Output of a DFT surrogate for known or invented materials.

compound  method  remark  predicted optical band gap (Tauc) [eV]
amorphous Al56Ca27Sr17 oxide  ML-r2SCAN with HSE06's shift  a learned potential made the glass; this method failed a lab check  5.23
amorphous Ge₂₉In₇Te₆₄  ML-r2SCAN with HSE06's shift  a learned potential made the glass; this method failed a lab check  0.50
amorphous 61.3Ta₂O₅-38.7ZnO (mol%)  ML-r2SCAN with HSE06's shift  a learned potential made the glass; this method failed a lab check  4.70
amorphous Al52Hf26Y16Si6 oxynitride with 50% N  ML-r2SCAN with HSE06's shift  a learned potential made the glass; this method failed a lab check  3.88
amorphous 67.1ZrO₂-15.6Al₂O₃-17.3HfO₂ (mol%)  ML-r2SCAN with HSE06's shift  a learned potential made the glass; this method failed a lab check  5.27
amorphous W₀.₉₂Al₀.₀₈O₁.₂₉₃N₁.₀₅₈  ML-r2SCAN with HSE06's shift  a learned potential made the glass; this method failed a lab check  2.98
amorphous Si42Ta30Al28 oxide  ML-r2SCAN with HSE06's shift  a learned potential made the glass; this method failed a lab check  5.11
amorphous Ge₄₅Sn₁₃S₄₂  ML-r2SCAN with HSE06's shift  a learned potential made the glass; this method failed a lab check  0.70